Rough figures, taken from calculations and perturbed at random

formula & symmetry & case & method & remark & result \\
\hline
TiO2 & I41/amd & vacancy-mediated Sc diffusion, anatase, on Ti's site, paired with a vacancy of Ti, charge -5 & approximate r2SCAN & The guest and the vacancy have formal charges of one sign, so they may repel, and be kept together only by the definition & migration barrier (within the (1 0 -1) plane) 2.19 eV \\
4H-SiC & - & As on the Si site paired with a Si vacancy carrying total charge -2, unpaired electrons: 1 & approximate r2SCAN & - & migration enthalpy (within the (0 0 1) plane) 3.37 eV \\
bixbyite Sc2O3 & - & interstitial Ru atoms [+1], unpaired electrons: 1 & approximate r2SCAN & - & energy barrier for diffusion (excluding formation) (in all three dimensions) 1.69 eV \\
CoSi2 & Fm-3m & migration of interstitial O, fluorite-type & approximate r2SCAN & - & migration barrier (in all three dimensions) 0.98 eV \\
diamond & - & Na(i) carrying total charge +1 & approximate r2SCAN & - & migration energy (in all three dimensions) 2.38 eV \\
Si & Fd-3m & Sn interstitial with charge +2, diamond-cubic & approximate r2SCAN & - & diffusion barrier (in all three dimensions) 1.35 eV \\
SnO & P4/nmm & Sb atom at an interstitial site, q = +1, tetragonal & approximate HSE06 & - & migration barrier (within the (0 0 1) plane) 0.25 eV \\
InGaZnO4 & P2/m & interstitial Si in the +4 charge state, ordered crystalline & approximate HSE06 & In r2SCAN a form with the displaced host atom further from the guest, or the host further rearranged, lies up to 0.4 eV below the lowest compact form & hopping barrier for long-range diffusion (along [0 1 0]) 1.97 eV \\
zinc-blende CdTe & - & diffusing Ca interstitials in charge state +2 & approximate r2SCAN & - & migration enthalpy (in all three dimensions) 1.11 eV \\
BeO & - & interstitial Mg atoms with charge +2, wurtzite & approximate r2SCAN & In r2SCAN a form with the displaced host atom further from the guest, or the host further rearranged, lies up to 0.2 eV below the lowest compact form & migration enthalpy (within the (0 0 1) plane) 0.82 eV \\
germanium & - & Ti interstitial [+1], unpaired electrons: 3 & approximate HSE06 & - & migration barrier (in all three dimensions) 1.76 eV \\
GaP & - & C interstitial in the +2 charge state, zinc-blende & approximate r2SCAN & - & hopping barrier for long-range diffusion (in all three dimensions) 0.89 eV \\